# ML estimates for possibly hypothetical materials (not calculations)

Formula  Space group  Functional  Result
HgAsSe2S5  #2  ML-r2SCAN+rVV10  energy separation between the two highest valence bands 0.160 eV
In3Cu4MgBa2  #115  ML-r2SCAN meta-GGA  imaginary part of the dielectric constant due to interband transitions at 2 eV 12.4